Estimates for ideal, clean interfaces

* Fm-3m CaO(100) on P42/mnm ZnF2(101): surrogate r²SCAN+rVV10 separation work 0.81 J/m²
* Pm-3m TiIr3(110) on P21/m ZrSe3(001): surrogate r²SCAN+rVV10 (remark: this method failed a lab check: work of separation) separation work 2.38 J/m²
* half-Heusler TaRuSb (110) covered by C15 HfMo2 (110): surrogate r²SCAN+rVV10 (remark: this method failed a lab check: work of separation) separation work 3.9 J/m²
* cubic ZnFe2O4 (100) covered by bcc Nb (110): surrogate r²SCAN+rVV10 (remark: this method failed a lab check: work of separation) separation work 3.57 J/m²
* hcp Os (10-11) covered by tetragonal Hf2Ge (112): surrogate r²SCAN+rVV10 separation work 4.86 J/m²
* tetragonal LaCuOSe (102) covered by rhombohedral PdCoO2 (01-12): surrogate r²SCAN+rVV10 (remark: this method failed a lab check: work of separation) separation work 1.14 J/m²
* chalcopyrite AgGaTe2 (101) covered by trigonal TiTe2 (0001): surrogate r²SCAN+rVV10 (remark: this method failed a lab check: work of separation) separation work 0.23 J/m²
* A15 Nb3Te (100) covered by tetragonal MnPd (101): surrogate r²SCAN+rVV10 separation work 3.44 J/m²
* anti-ThCr2Si2-type Gd2BiO2 (001) covered by orthorhombic ScGe2 (021): surrogate r²SCAN+rVV10 separation work 2.23 J/m²
* orthorhombic MgB4 (100) covered by γ′-Cu3Al (100): surrogate r²SCAN+rVV10 (remark: this method failed a lab check: work of separation) separation work 1.8 J/m²
* B2 TbMg (100) covered by hexagonal Ru (0001): surrogate r²SCAN+rVV10 separation work 3.72 J/m²
* fluorite ThO2 (111) covered by hexagonal ZnS (0001)A: surrogate r²SCAN+rVV10 separation work 0.31 J/m²
* B2 YAg (100) covered by bcc W (110): surrogate r²SCAN+rVV10 separation work 3.45 J/m²
* zircon-type TaBO4 (110) covered by D022 NbGa3 (101): surrogate r²SCAN+rVV10 (remark: this method failed a lab check: work of separation) separation work 1.35 J/m²
* fcc Ag (111) covered by tetragonal Nb4O5 (201): surrogate r²SCAN+rVV10 separation work 1.34 J/m²
* Fm-3m Au(111) on R-3m NaErS2(0001): surrogate r²SCAN+rVV10 (remark: this method failed a lab check: work of separation) separation work 0.45 J/m²
* Pmc21 InGaN2(010) [wurtzite (10-10)] on P-4m2 Si3Ge(110) [diamond structure (100)]: surrogate r²SCAN+rVV10 separation work 2.49 J/m²
* tetragonal ZnF2 (110) covered by β-Ta2N (10-10): surrogate r²SCAN+rVV10 (remark: this method failed a lab check: work of separation) separation work 1.95 J/m²
* monoclinic CaGa4O7 (100) covered by oP10-CrB4 (001): surrogate r²SCAN+rVV10 (remark: this method failed a lab check: work of separation) separation work 2.14 J/m²
* Ni(001) on IrSi(011) (MnP structure): surrogate r²SCAN+rVV10 (remark: this method has passed no lab check, and failed one on pairs that react) ideal work of separation (W_sep) 3.76 J/m²
* orthorhombic Pt3Ge2 (100) covered by rhombohedral PtTe (0001): surrogate r²SCAN+rVV10 separation work 1.65 J/m²
* P6/mmm ScB2(11-20) on P63/mmc Zr3Al3C5(0001): surrogate r²SCAN+rVV10 separation work 2.68 J/m²
* hexagonal GaN (10-10) covered by orthorhombic NiSi (011): surrogate r²SCAN+rVV10 (remark: this method failed a lab check: work of separation) separation work 2.88 J/m²
* K (110)–Al2SiO5 (001) interface: surrogate r²SCAN+rVV10 (remark: this method failed a lab check: a work of adhesion's change between two substrates) ideal work of separation (W_sep) 0.74 J/m²